Output of a DFT surrogate.

a-Si$_{64}$H$_{36}$ (2.170 g/cm3) by ML-r2SCAN+rVV10 (remark: a learned potential made the glass) → formation energy 0.23 eV/atom
a-Sb$_{34}$Ge$_{25}$As$_{41}$ by ML-r2SCAN+rVV10 (remark: a learned potential made the glass) → formation energy 0.11 eV/atom
amorphous Ti56Ca44 oxide by ML-r2SCAN+rVV10 (remark: a learned potential made the glass) → formation energy -3.37 eV/atom
a-N$_{39}$C$_{28}$Si$_{25}$Ni$_8$ (2.848 g/cm3) by ML-r2SCAN+rVV10 (remark: a learned potential made the glass) → formation energy -0.43 eV/atom
amorphous 44B$_2$O$_3$–29P$_2$O$_5$–16Al$_2$O$_3$–11Li$_2$O (mol%) by ML-r2SCAN+rVV10 (remark: a learned potential made the glass) → formation energy -2.59 eV/atom
amorphous 50.3SiO$_2$–40.4ZnO–9.3In$_2$O$_3$ (mol%) by ML-r2SCAN+rVV10 (remark: a learned potential made the glass) → formation energy -2.34 eV/atom
a-Te$_3$S$_{88}$Se$_9$ by ML-r2SCAN+rVV10 (remark: a learned potential made the glass) → formation energy 0.08 eV/atom
amorphous Hf79Zr12Lu9 oxide by ML-r2SCAN+rVV10 (remark: a learned potential made the glass) → formation energy -3.73 eV/atom
amorphous Ta80Ti14Pb6 oxide by ML-r2SCAN+rVV10 (remark: a learned potential made the glass) → formation energy -3.01 eV/atom
amorphous Si65P20Ti8K7 oxide by ML-r2SCAN+rVV10 (remark: a learned potential made the glass) → formation energy -2.83 eV/atom
a-As$_{40}$Ge$_{25}$Te$_{35}$ by ML-r2SCAN+rVV10 (remark: a learned potential made the glass) → formation energy 0.09 eV/atom
amorphous Fe$_{56}$Ta$_{29}$P$_{15}$ alloy by ML-r2SCAN (remark: a learned potential made the glass) → formation energy -0.11 eV/atom
amorphous 35.6Y$_2$O$_3$–48.5HfO$_2$–15.9B$_2$O$_3$ (mol%) by ML-r2SCAN+rVV10 (remark: a learned potential made the glass) → formation energy -3.60 eV/atom
amorphous Cr98H2 at 2.949 g/cm³ by ML-r2SCAN+rVV10 (remark: a learned potential made the glass) → formation energy 0.50 eV/atom
amorphous 40Ta$_2$O$_5$–26.7In$_2$O$_3$–33.3HfO$_2$ (mol%) by ML-r2SCAN+rVV10 (remark: a learned potential made the glass) → formation energy -2.87 eV/atom
amorphous 87HfO$_2$–6.8Ta$_2$O$_5$–6.2Bi$_2$O$_3$ (mol%) by ML-r2SCAN+rVV10 (remark: a learned potential made the glass) → formation energy -3.43 eV/atom
amorphous Fe$_{80}$C$_{20}$ alloy (1.886 g/cm3) by ML-r2SCAN+rVV10 (remark: a learned potential made the glass) → formation energy 0.32 eV/atom
amorphous Ga50In20Sn19Cu11 oxide by ML-r2SCAN+rVV10 (remark: a learned potential made the glass) → formation energy -1.85 eV/atom
amorphous Al$_{47}$B$_{29}$Ir$_{24}$ alloy by ML-r2SCAN (remark: a learned potential made the glass) → formation energy -0.32 eV/atom
amorphous 29La$_2$O$_3$–34.8ZrO$_2$–19.4TiO$_2$–16.8PbO (mol%) by ML-r2SCAN+rVV10 (remark: a learned potential made the glass) → formation energy -3.44 eV/atom
amorphous Si60Al22B18 oxide by ML-r2SCAN+rVV10 (remark: a learned potential made the glass) → formation energy -2.92 eV/atom
a-Si$_{0.79}$Al$_{0.21}$O$_{1.474}$N$_{0.281}$ by ML-r2SCAN+rVV10 (remark: a learned potential made the glass) → formation energy -2.63 eV/atom
amorphous Se22P13S48Te17 by ML-r2SCAN+rVV10 (remark: a learned potential made the glass) → formation energy 0.01 eV/atom
amorphous Co$_{48}$B$_{23}$Fe$_{25}$Hf$_4$ alloy by ML-r2SCAN (remark: a learned potential made the glass) → formation energy -0.04 eV/atom